Learned estimates of DFT results for materials that may not exist.

With ML-r2SCAN with HSE06's shift, we obtain for melt-quenched amorphous Si0.61Al0.34Zr0.05O0.822N0.672 (remark: a learned potential made the glass; this method failed a lab check) an estimated Tauc gap of 4.2 eV.

Calculations on melt-quenched amorphous 67.9SiO2-13.3Al2O3-7.9B2O3-10.9TiO2 (mol%) with ML-r2SCAN with HSE06's shift (remark: a learned potential made the glass; this method failed a lab check) yield an estimated Tauc gap of 4.7 eV.

With ML-r2SCAN with HSE06's shift, we obtain for melt-quenched amorphous Sb43Ge16Al41 (remark: a learned potential made the glass; this method failed a lab check) an estimated Tauc gap of 1.0 eV.

With ML-r2SCAN with HSE06's shift, we obtain for melt-quenched amorphous 64.9TiO2-30.4La2O3-4.7Ta2O5 (mol%) (remark: a learned potential made the glass; this method failed a lab check) an estimated Tauc gap of 4.5 eV.

Calculations on melt-quenched amorphous In30Ge20Se50 with ML-r2SCAN with HSE06's shift (remark: a learned potential made the glass; this method failed a lab check) yield an estimated Tauc gap of 0.7 eV.

With ML-r2SCAN with HSE06's shift, we obtain for amorphous Ni50Y38Ti12 oxide (remark: a learned potential made the glass; this method failed a lab check) an estimated Tauc gap of 4.2 eV.

Calculations on amorphous Ga37Ti23Hf20Sr20 oxide with ML-r2SCAN with HSE06's shift (remark: a learned potential made the glass; this method failed a lab check) yield an estimated Tauc gap of 4.6 eV.

Calculations on melt-quenched amorphous 76.9HfO2-13.2MgO-6.6La2O3-3.3Al2O3 (mol%) with ML-r2SCAN with HSE06's shift (remark: a learned potential made the glass; this method failed a lab check) yield an estimated Tauc gap of 5.6 eV.

With ML-r2SCAN with HSE06's shift, we obtain for melt-quenched amorphous Si0.85B0.08Ba0.07O0.532N0.905 (remark: a learned potential made the glass; this method failed a lab check) an estimated Tauc gap of 4.7 eV.

Calculations on amorphous Si87Al8Fe5 oxynitride with 62% N with ML-r2SCAN with HSE06's shift (remark: a learned potential made the glass; this method failed a lab check) yield an estimated Tauc gap of 4.3 eV.

Calculations on melt-quenched amorphous 60.1SiO2-15.6Ta2O5-24.3SrO (mol%) with ML-r2SCAN with HSE06's shift (remark: a learned potential made the glass; this method failed a lab check) yield an estimated Tauc gap of 5.3 eV.

Calculations on melt-quenched amorphous Si0.68Zr0.21Al0.11O1.775N0.113 with ML-r2SCAN with HSE06's shift (remark: a learned potential made the glass; this method failed a lab check) yield an estimated Tauc gap of 5.3 eV.

Calculations on melt-quenched amorphous Sb47Te27As21Se5 with ML-r2SCAN with HSE06's shift (remark: a learned potential made the glass; this method failed a lab check) yield an estimated Tauc gap of 0.4 eV.

Calculations on melt-quenched amorphous Hf0.65Ba0.35O0.757N0.595 with ML-r2SCAN with HSE06's shift (remark: a learned potential made the glass; this method failed a lab check) yield an estimated Tauc gap of 3.2 eV.

Calculations on melt-quenched amorphous Si57Te43 with ML-r2SCAN with HSE06's shift (remark: a learned potential made the glass; this method failed a lab check) yield an estimated Tauc gap of 1.1 eV.

With ML-r2SCAN with HSE06's shift, we obtain for amorphous As64B36 oxynitride with 43% N (remark: a learned potential made the glass; this method failed a lab check) an estimated Tauc gap of 3.5 eV.

Calculations on melt-quenched amorphous 67.5SnO2-27.4Al2O3-5.1TeO2 (mol%) with ML-r2SCAN with HSE06's shift (remark: a learned potential made the glass; this method failed a lab check) yield an estimated Tauc gap of 3.0 eV.

With ML-r2SCAN with HSE06's shift, we obtain for amorphous As10Ge45In45 (remark: a learned potential made the glass; this method failed a lab check) an estimated Tauc gap of 0.3 eV.

Calculations on melt-quenched amorphous Hf0.69Si0.31O1.556N0.296 with ML-r2SCAN with HSE06's shift (remark: a learned potential made the glass; this method failed a lab check) yield an estimated Tauc gap of 4.5 eV.

With ML-r2SCAN with HSE06's shift, we obtain for amorphous Ta68Bi32 oxide (remark: a learned potential made the glass; this method failed a lab check) an estimated Tauc gap of 4.2 eV.

With ML-r2SCAN with HSE06's shift, we obtain for melt-quenched amorphous 75SiO2-25Nb2O5 (mol%) (remark: a learned potential made the glass; this method failed a lab check) an estimated Tauc gap of 4.7 eV.

Calculations on amorphous Hf88Y9Si3 oxide with ML-r2SCAN with HSE06's shift (remark: a learned potential made the glass; this method failed a lab check) yield an estimated Tauc gap of 5.5 eV.

With ML-r2SCAN with HSE06's shift, we obtain for melt-quenched amorphous 30.7Al2O3-36.6HfO2-32.7ZrO2 (mol%) (remark: a learned potential made the glass; this method failed a lab check) an estimated Tauc gap of 5.5 eV.

Calculations on melt-quenched amorphous Ge0.72B0.28O0.762N0.732 with ML-r2SCAN with HSE06's shift (remark: a learned potential made the glass; this method failed a lab check) yield an estimated Tauc gap of 3.6 eV.